Surrogate-model predictions

Imma BaPbO3(121) on F-43m AlSb(110) by ML-estimated r2SCAN+rVV10 → work of separation 2.74 J/m²
AgCl (110) on Ge (111) by ML-estimated r2SCAN+rVV10 → work of separation 1.14 J/m²